{"formula": "monoclinic AlGa2InHg2S8", "sg": "C2, No. 5", "xc": "ML-HSE06", "predicted band-gap energy [eV]": 2.56}
{"formula": "orthorhombic NaCuTiSe3 (sodium copper titanium selenide)", "sg": "Pnma, No. 62", "xc": "ML-HSE06", "predicted band-gap energy [eV]": 0.66}
{"formula": "monoclinic NiRhF5 (nickel rhodium fluoride)", "sg": "C2/c, No. 15", "xc": "ML-HSE06", "predicted band-gap energy [eV]": 3.16}
{"formula": "monoclinic AgCr5S8 (silver chromium sulfide)", "sg": "P21/m, No. 11", "xc": "ML-HSE06", "predicted band-gap energy [eV]": 1.54}
{"formula": "cubic AgFeF3 (silver iron fluoride)", "sg": "Pm-3m, No. 221", "xc": "ML-HSE06", "predicted band-gap energy [eV]": 1.83}
{"formula": "cubic AgNiSb (silver nickel antimonide)", "sg": "F-43m, No. 216", "xc": "ML-HSE06", "predicted band-gap energy [eV]": 0.00}
{"formula": "monoclinic Nd6Si2Pd3Pb", "sg": "C2/m, No. 12", "xc": "ML-HSE06", "remark": "4f levels left out", "predicted band-gap energy [eV]": 0.00}
{"formula": "rhombohedral LaTlSeS", "sg": "R3m, No. 160", "xc": "ML-HSE06", "predicted band-gap energy [eV]": 2.42}
{"formula": "orthorhombic AgTlKCsF6", "sg": "C2221, No. 20", "xc": "ML-HSE06", "predicted band-gap energy [eV]": 2.46}
{"formula": "BiSbF6", "sg": "Pmn21", "xc": "ML-HSE06", "predicted band-gap energy [eV]": 5.61}
{"formula": "CdZnSnGeN4", "sg": "Pc", "xc": "ML-HSE06", "predicted band-gap energy [eV]": 1.79}
{"formula": "orthorhombic PdInS (palladium indium sulfide)", "sg": "Pmn21, No. 31", "xc": "ML-HSE06", "predicted band-gap energy [eV]": 0.00}
{"formula": "tetragonal K2TlInI6 (potassium thallium indium iodide)", "sg": "I4/mmm, No. 139", "xc": "ML-HSE06", "predicted band-gap energy [eV]": 2.04}
{"formula": "orthorhombic Sr2FeTeO8", "sg": "Cmmm, No. 65", "xc": "ML-HSE06", "predicted band-gap energy [eV]": 1.42}
{"formula": "Na2CdZnCl6", "sg": "Fm-3m", "xc": "ML-HSE06", "predicted band-gap energy [eV]": 3.97}
{"formula": "tetragonal Sr2PdAg4Al3 intermetallic", "sg": "P-4m2, No. 115", "xc": "ML-HSE06", "predicted band-gap energy [eV]": 0.00}